Hf2Ti4HgC4Cl3 [P-3m1], (01-14) surface; ML-r²SCAN; work function: 3.90 eV
K2In4SbBr11 [#1]; ML-r2SCAN+rVV10; hole mass: 2.77 m_e
non-crystalline As28Te17Se55; ML-r2SCAN with HSE06's shift (remark: a learned potential made the glass; this method failed a lab check); estimated Tauc gap: 1.19 eV
Zn(0001)/1L WSi2N4 contact; ML-r2SCAN+rVV10; unrelaxed work of separation: 0.38 J/m²
Ti with Ir in solid solution (450 K); ML-r²SCAN; free energy of segregation to grain boundaries: -0.54 eV
PtTe/1L ZrNCl contact; ML-r2SCAN+rVV10; unrelaxed work of separation: 0.23 J/m²
non-crystalline Ga0.78Al0.22O1.054N0.297; ML-r²SCAN (remark: a learned potential made the glass); estimated gap with tail states: 2.61 eV
amorphous Hf85Al15 oxynitride with 54% N; ML-r2SCAN+rVV10 (remark: a learned potential made the glass); Young's modulus: 169 GPa